# Estimates from a network trained on simulations for materials that may not exist (not simulated directly)

| compound | symmetry | system | theory | remark | result |
|---|---|---|---|---|---|
| Pm-3m LuMg(100) on P-62m CaP(10-10) | - | - | ML-r2SCAN+rVV10 | this method failed a lab check | interfacial work of separation 1.94 J m-2 |
| Bi₂CsSc₂ | C2/m, monoclinic | (Bi_Sc + Sc_Bi) defect complex, charge: 0 | ML-r2SCAN+rVV10 | - | formation energy of a close antisite pair 3.48 eV |